ML estimates for materials that may not exist (not calculations):

- Ta9Ge27S64 glass (at.%): ML-r2SCAN+D3 (remark: a learned potential made the glass) formation energy -0.4 eV/atom
- Si0.91Al0.09O1.28N0.45 glass: ML-r2SCAN (remark: a learned potential made the glass) formation energy -2.3 eV/atom
- Ga4Se47S49 glass (at.%): ML-r2SCAN+D3 (remark: a learned potential made the glass) formation energy 0.0 eV/atom
- Al16Ge12Te72 glass (at.%): ML-r2SCAN+D3 (remark: a learned potential made the glass) formation energy -0.1 eV/atom
- Si0.61Ta0.34Al0.05O1.14N0.67 glass: ML-r2SCAN (remark: a learned potential made the glass) formation energy -2.1 eV/atom
- Ga5Ge42Se53 glass (at.%): ML-r2SCAN+D3 (remark: a learned potential made the glass) formation energy -0.2 eV/atom
- amorphous Sb71Sc24Sr5 oxynitride with 28% N: ML-r2SCAN (remark: a learned potential made the glass) formation energy -1.7 eV/atom
- amorphous Ge15Si16Te59Se10: ML-r2SCAN+D3 (remark: a learned potential made the glass) formation energy 0.0 eV/atom
- Ga11Si10S79 glass (at.%): ML-r2SCAN+D3 (remark: a learned potential made the glass) formation energy -0.3 eV/atom
- As9Sb4Se87 glass (at.%): ML-r2SCAN+D3 (remark: a learned potential made the glass) formation energy 0.1 eV/atom
- Mg0.7Si0.3O1.079N0.147 glass: ML-r2SCAN (remark: a learned potential made the glass) formation energy -2.7 eV/atom
- Si0.7Sc0.3O1.044N0.538 glass: ML-r2SCAN (remark: a learned potential made the glass) formation energy -2.4 eV/atom
- Si5As30Se65 glass (at.%): ML-r2SCAN+D3 (remark: a learned potential made the glass) formation energy -0.1 eV/atom
- Ge9Sb27Te51S13 glass (at.%): ML-r2SCAN+D3 (remark: a learned potential made the glass) formation energy 0.0 eV/atom
- (SiO2)0.519(Al2O3)0.252(Y2O3)0.23 glass: ML-r2SCAN (remark: a learned potential made the glass) formation energy -3.3 eV/atom
- Ga6Sb25Se69 glass (at.%): ML-r2SCAN+D3 (remark: a learned potential made the glass) formation energy -0.2 eV/atom
- amorphous Mg48Si43Ti9 oxide: ML-r2SCAN (remark: a learned potential made the glass) formation energy -3.0 eV/atom
- amorphous Al52Se29Ta19 oxide: ML-r2SCAN (remark: a learned potential made the glass) formation energy -2.6 eV/atom
- Si67Sb10S23 glass (at.%): ML-r2SCAN+D3 (remark: a learned potential made the glass) formation energy -0.3 eV/atom
- amorphous Si37Sr30Al19Mg14 oxide: ML-r2SCAN (remark: a learned potential made the glass) formation energy -3.1 eV/atom
- amorphous Ge22Se78: ML-r2SCAN+D3 (remark: a learned potential made the glass) formation energy -0.1 eV/atom
- Si0.57Mg0.43O1.084N0.324 glass: ML-r2SCAN (remark: a learned potential made the glass) formation energy -2.5 eV/atom
- amorphous Si57Ta24Ti9Ba10 oxide: ML-r2SCAN (remark: a learned potential made the glass) formation energy -3.0 eV/atom
- Ga10Ge19S71 glass (at.%): ML-r2SCAN+D3 (remark: a learned potential made the glass) formation energy -0.3 eV/atom
- (GeO2)0.889(Al2O3)0.058(SrO)0.053 glass: ML-r2SCAN (remark: a learned potential made the glass) formation energy -2.3 eV/atom
- amorphous Ta40Si29Al20Y11 oxide: ML-r2SCAN (remark: a learned potential made the glass) formation energy -3.1 eV/atom
- amorphous Sb74Sr26 oxynitride with 37% N: ML-r2SCAN (remark: a learned potential made the glass) formation energy -1.5 eV/atom
- Ga12Ge9Si10As14Se55 glass (at.%): ML-r2SCAN+D3 (remark: a learned potential made the glass) formation energy -0.3 eV/atom
- Si14Sb28Te3Se55 glass (at.%): ML-r2SCAN+D3 (remark: a learned potential made the glass) formation energy -0.3 eV/atom
- amorphous Si38Al38Mg13Y11 oxide: ML-r2SCAN (remark: a learned potential made the glass) formation energy -3.1 eV/atom
- amorphous S11Sb14Te75: ML-r2SCAN+D3 (remark: a learned potential made the glass) formation energy 0.1 eV/atom
- As7Sb7Te77Se9 glass (at.%): ML-r2SCAN+D3 (remark: a learned potential made the glass) formation energy 0.1 eV/atom